Predictions of a model fitted to DFT.

- CsRh2P2 in I4/mmm: ML-r2SCAN estimated band gap 0.00 eV